Estimated by a model fitted to DFT

With ML-predicted DFT-HSE06, we obtain for copper in an interstitial position adjacent to vanadium at a substitutional site in cubic diamond (carbon) an E_bind (neutral defects, energy released on pairing) of 2.35 eV.
With ML-estimated HSE06, we obtain for a nearest-neighbor pair of a Na_La substitution and Be at a La site in hexagonal La2O3 a binding energy for Be_La(-1) + Na_La(-2) → Be_La–Na_La(-3) of -0.05 eV.
With ML-predicted HSE06, we obtain for Ag on Si's site next to interstitial Na in silicon a neutral binding energy of 1.14 eV.
Calculations on a copper atom at an interstitial site beside substitutional fluorine on the oxygen sublattice in monoclinic ZrO2 (space group P21/c) with estimated HSE06 yield a binding energy in the neutral charge state of 1.1 eV.
Calculations on a complex of a Hf_Al substitution and a Te_O substitution in alpha-Al2O3 (space group R-3c) with ML-HSE06 yield a binding energy with pair and constituents neutral of 0.63 eV.
With ML-HSE06, we obtain for the first-neighbour pair formed by a single Si atom replacing N and As on the N sublattice in wurtzite GaN (space group P63mc) a Fermi-level-dependent binding energy at the conduction band's bottom of 0.11 eV.
With ML-estimated HSE06, we obtain for As on Hf's site next to a vacancy of Hf in hafnon, HfSiO4 a complex binding energy for total charge +2 of 0.13 eV.
With surrogate HSE06, we obtain for Al substituting for Ge paired with Mg occupying one Ge site at nearest-neighbour distance in quartz-type GeO2 a complex binding energy, Al_Ge(0) + Mg_Ge(0) → Al_Ge–Mg_Ge(0) of 1.34 eV.
With ML-estimated HSE06, we obtain for F on O's site next to Nb on Hf's site in monoclinic HfO2 an equilibrium binding energy at mid-gap of -0.31 eV.
With ML-predicted HSE06, we obtain for the I_O-Te_O complex in bixbyite In2O3 a pair binding energy (I_O(+1) + Te_O(+6) → I_O–Te_O(+7)) of -1.34 eV.
Calculations on Ba substituting for Al directly beside the C_N substitutional defect in wurtzite AlN with estimated HSE06 yield a binding energy (positive if they attract) (Fermi level at mid-gap) of -0.1 eV.
With ML-predicted HSE06, we obtain for lanthanum at a silicon site next to a sulfur atom occupying a nitrogen site in beta-Si3N4 a binding energy (positive if they attract) (between neutral defects) of 4.51 eV.
Calculations on Sr on Zr's site next to Ti on Zr's site in HfZrO4 (space group Pc) (an ordered alloy) with ML-estimated HSE06 yield an energy gain upon Sr_Zr(-2) + Ti_Zr(0) → Sr_Zr–Ti_Zr(-2) of 0.34 eV.
With ML-estimated HSE06, we obtain for a single N atom replacing O adjacent to the K interstitial in anatase TiO2 a binding energy (positive if they attract) (N_O(+5) + K_i(+1) → N_O–K_i(+6)) of -0.37 eV.
Calculations on molybdenum at a gallium site beside hafnium replacing a gallium atom in β-Ga2O3 (space group C2/m) with ML-HSE06 yield a complex binding energy with E_F at the host's own trapped hole's level of -1.81 eV.
With ML-HSE06, we obtain for palladium at a germanium site paired with silicon in place of one germanium atom in diamond-cubic Ge (space group Fd-3m) a charge-neutral pair binding energy of 0.07 eV.
Calculations on a Cu_Mg substitution paired with Ti substituting for Mg in rock-salt MgO with ML-estimated HSE06 yield a binding energy (Fermi level at the conduction band's bottom) of 0.22 eV.
Calculations on the Fe_i-Mn_i pair in Cu2O (space group Pn-3m) with ML-estimated HSE06 yield a fixed-charge binding energy (q = +3) of -0.64 eV.
With surrogate HSE06, we obtain for a K atom at an interstitial site beside Si replacing a B atom in h-BN (space group P63/mmc) a pair binding energy for a Fermi level at the conduction band's bottom of 1.37 eV.
Calculations on the Sc_Si-Sc_Si pair in α-quartz SiO2 (space group P3221) with ML-estimated HSE06 yield a binding energy of the -1 complex of 0.68 eV.
Calculations on Si substituting for Zn next to interstitial Li in wurtzite ZnO with estimated HSE06 yield a binding energy with pair and constituents neutral of -1.03 eV.
Calculations on a complex of substitutional Al on the Si sublattice and interstitial N in 3C-SiC (space group F-43m) with ML-predicted HSE06 yield a binding energy (attraction positive) for Al_Si(0) + N_i(+1) → Al_Si–N_i(+1) of 1.38 eV.
With estimated HSE06, we obtain for a complex of interstitial F and interstitial vanadium in zinc-blende GeSi (atomically ordered alloy) a binding energy (Fermi energy at the valence band edge, isolated defects minus complex) of 0.32 eV.
With estimated HSE06, we obtain for a complex of B in place of one Y atom and N on the O site in cubic Y2O3 (space group Ia-3) a complex binding energy for total charge +2 of 1.95 eV.
With ML-HSE06, we obtain for a nearest-neighbor pair of interstitial Be and Na in place of one Zn atom in zinc-blende ZnS a binding energy for Na_Zn(-1) + Be_i(+2) → Na_Zn–Be_i(+1) of 1.38 eV.
With ML-estimated HSE06, we obtain for a complex of a Be atom occupying a Sc site and a Zr_Sc substitution in bixbyite Sc2O3 a binding energy evaluated at mid-gap of 0.48 eV.
With ML-estimated HSE06, we obtain for Cd occupying one Ce site next to Sc at a site normally held by Ce in ceria (CeO2) (space group Fm-3m) a binding energy for Cd_Ce(0) + Sc_Ce(+1) → Cd_Ce–Sc_Ce(+1) of 1.01 eV.
With ML-predicted HSE06, we obtain for the Cl_S-Mg_W complex in 2H-WS2 a binding energy (positive if they attract) (Fermi level at the valence band's top) of 1.24 eV.
Calculations on Ga occupying one Al site paired with substitutional As on the La site at nearest-neighbour distance in rhombohedral LaAlO3 with ML-HSE06 yield a binding energy (positive if they attract) (As_La(-4) + Ga_Al(0) → As_La–Ga_Al(-4)) of 0.09 eV.
With ML-estimated HSE06, we obtain for Be on Ga's site next to interstitial Cl in cubic GaAs a binding energy when E_F lies at the valence band's top of 0.82 eV.